Surrogate-model predictions

{"compound": "cubic ZrIr3 (100) on a tetragonal Pt3Ge (101) substrate", "method": "ML-estimated r2SCAN+rVV10", "work of separation [J/m2]": 4.65}
{"compound": "cubic ScPd3 (110) on a cubic NaCl (100) substrate", "method": "ML-estimated r2SCAN+rVV10", "remark": "this method failed a lab check: work of separation", "work of separation [J/m2]": 0.83}
{"compound": "P63/mmc Ti3SiC2(0001) on Im-3m K(100)", "method": "ML-estimated r2SCAN+rVV10", "work of separation [J/m2]": 1.35}
{"compound": "C2/c YNbO4(010) on C2/c ZrMo2O8(11-1)", "method": "ML-estimated r2SCAN+rVV10", "work of separation [J/m2]": 1.59}
{"compound": "Fm-3m TiN(100) on Pm-3m LaPb3(111)", "method": "ML-estimated r2SCAN+rVV10", "work of separation [J/m2]": 0.96}
{"compound": "orthorhombic CaNb2O4 (010) on an antifluorite K2S (111) substrate", "method": "ML-estimated r2SCAN+rVV10", "work of separation [J/m2]": 1.02}
{"compound": "monoclinic Ir4Si5 (100) on an orthorhombic Ir2Si (001) substrate", "method": "ML-estimated r2SCAN+rVV10", "work of separation [J/m2]": 3.48}
{"compound": "tetragonal SnO2 (110) on an orthorhombic Ca2Si (100) substrate", "method": "ML-estimated r2SCAN+rVV10", "work of separation [J/m2]": 1.82}
{"compound": "Pm-3m BaMoO3(110) on Fm-3m TaC(100)", "method": "ML-estimated r2SCAN+rVV10", "work of separation [J/m2]": 1.16}
{"compound": "cubic BaMoO3 (110) on a tetragonal Bi2O2Se (103) substrate", "method": "ML-estimated r2SCAN+rVV10", "remark": "this method failed a lab check: work of separation", "work of separation [J/m2]": 1.44}
{"compound": "I-42d MgSiAs2(110) on I4/mmm La2O2Te(102)", "method": "ML-estimated r2SCAN+rVV10", "work of separation [J/m2]": 0.85}
{"compound": "hexagonal Dy (10-10) on an orthorhombic Ca2Ga2O5 (010) substrate", "method": "ML-estimated r2SCAN+rVV10", "remark": "this method failed a lab check: work of separation", "work of separation [J/m2]": 3.02}